Machine-learning estimates, not calculations

HoTl (111) [Pm-3m]/BaPd (010) [Cmcm]
functional: ML-predicted r2SCAN+rVV10
ideal work of separation (W_sep): 1.34 J m-2

MgB2 (10−11) (aluminium diboride structure) covered by CoAl (110)
functional: ML-predicted r2SCAN+rVV10
remark: this method has passed no lab check, and failed one on pairs that react
separation work: 3.32 J m-2

LuMg (111) [Pm-3m]/Sc3InN (100) [Pm-3m]
functional: ML-predicted r2SCAN+rVV10
ideal work of separation (W_sep): 2.13 J m-2

I4/mmm CsAuCl3(112) on P63/mmc BaAgSb(10-10)
functional: ML-predicted r2SCAN+rVV10
ideal work of separation (W_sep): 1.08 J m-2

MoC (10-10) [P-6m2]/Ba2ZrO4 (001) [I4/mmm]
functional: ML-predicted r2SCAN+rVV10
remark: this method failed a lab check: work of separation
ideal work of separation (W_sep): 0.79 J m-2

PdCoO2 (0001) [R-3m]/LaNi2 (110) [Fd-3m]
functional: ML-predicted r2SCAN+rVV10
ideal work of separation (W_sep): 4.59 J m-2

Sn-terminated Ti2SnC (0001) (211 MAX structure) covered by K (110)
functional: ML-predicted r2SCAN+rVV10
remark: this method has passed no lab check, and failed one on pairs that react
separation work: 1.32 J m-2

HfSi2 (010) [Cmcm]/CoSn (10-10) [P6/mmm]
functional: ML-predicted r2SCAN+rVV10
ideal work of separation (W_sep): 3.3 J m-2

Pd4Se (100) [P-42_1c]/HfH2 (101) [I4/mmm]
functional: ML-predicted r2SCAN+rVV10
ideal work of separation (W_sep): 3.4 J m-2

P63/m Ti3Se4(10-10) on P63/m Nb3Se4(10-10)
functional: ML-predicted r2SCAN+rVV10
ideal work of separation (W_sep): 2.05 J m-2

LaPt2 (100) [Fd-3m]/NbSe2 (0001) [P6_3/mmc]
functional: ML-predicted r2SCAN+rVV10
ideal work of separation (W_sep): 1.72 J m-2

FeB (210) [Pnma]/BaSnO3 (100) [Pm-3m]
functional: ML-predicted r2SCAN+rVV10
remark: this method failed a lab check: work of separation
ideal work of separation (W_sep): 1.6 J m-2

BaPd (010) [Cmcm]/Ta2C (10-10) [P-3m1]
functional: ML-predicted r2SCAN+rVV10
ideal work of separation (W_sep): 1.98 J m-2

Pmmn Ag3Sn(001) on P6/mmm LaGa2(0001)
functional: ML-predicted r2SCAN+rVV10
ideal work of separation (W_sep): 2.13 J m-2

ScSb (100) [Fm-3m]/NiS (11-20) [R3m]
functional: ML-predicted r2SCAN+rVV10
ideal work of separation (W_sep): 1.19 J m-2

IrO2 (110) [P4_2/mnm]/InGaSb2 (001) [P-4m2] [zincblende (100)]
functional: ML-predicted r2SCAN+rVV10
remark: this method failed a lab check: work of separation
ideal work of separation (W_sep): 1.77 J m-2

ZrTe3 (001) [P2_1/m]/Nb4O5 (100) [P4_2/nmc]
functional: ML-predicted r2SCAN+rVV10
ideal work of separation (W_sep): 1.71 J m-2

AuSn (10-11) [P6_3/mmc]/TbTe (100) [Fm-3m]
functional: ML-predicted r2SCAN+rVV10
ideal work of separation (W_sep): 1.35 J m-2

Gd2BiO2 (103) [I4/mmm]/WSi2 (001) [I4/mmm]
functional: ML-predicted r2SCAN+rVV10
ideal work of separation (W_sep): 1.72 J m-2

P-6m2 WC(10-11) on P21/m HfTe3(001)
functional: ML-predicted r2SCAN+rVV10
ideal work of separation (W_sep): 1.98 J m-2

Pm-3m LaPb3(100) on Pnma NiSi(001)
functional: ML-predicted r2SCAN+rVV10
ideal work of separation (W_sep): 2.1 J m-2

Cr (110) [Im-3m]/TiSe2 (0001) [P-3m1]
functional: ML-predicted r2SCAN+rVV10
ideal work of separation (W_sep): 1.95 J m-2

F-43m AlSb(110) on R-3m CaCN2(01-12)
functional: ML-predicted r2SCAN+rVV10
ideal work of separation (W_sep): 0.43 J m-2

Sn (100) [I4_1/amd]/MgAl2O4 (111) [Fd-3m]
functional: ML-predicted r2SCAN+rVV10
remark: this method failed a lab check: work of separation
ideal work of separation (W_sep): 1.76 J m-2

YPt2 (111) [Fd-3m]/Ti2O (0001) [P-3m1]
functional: ML-predicted r2SCAN+rVV10
ideal work of separation (W_sep): 5.05 J m-2

NiAs (10-10) [P6_3/mmc]/BaS3 (001) [P-42_1m]
functional: ML-predicted r2SCAN+rVV10
remark: this method failed a lab check: work of separation
ideal work of separation (W_sep): 0.68 J m-2

Ta5Si3 (101) [I4/mcm]/Pt (111) [Fm-3m]
functional: ML-predicted r2SCAN+rVV10
ideal work of separation (W_sep): 5.16 J m-2

TeO2 (101) [P4_12_12]/CaBr2 (110) [Pnnm]
functional: ML-predicted r2SCAN+rVV10
ideal work of separation (W_sep): 0.26 J m-2

Sr3SnO (100) [Pm-3m]/YB4 (001) [P4/mbm]
functional: ML-predicted r2SCAN+rVV10
ideal work of separation (W_sep): 4.03 J m-2

P6/mmm Li3N(10-10) on Fm-3m Mg2Ge(110)
functional: ML-predicted r2SCAN+rVV10
ideal work of separation (W_sep): 0.89 J m-2

RbNdSe2 (0001) [R-3m]/GdVO4 (100) [I4_1/amd]
functional: ML-predicted r2SCAN+rVV10
ideal work of separation (W_sep): 0.42 J m-2

Cu3Au (110) [Pm-3m]/C (110) [Fd-3m]
functional: ML-predicted r2SCAN+rVV10
remark: this method failed a lab check: work of separation
ideal work of separation (W_sep): 3.45 J m-2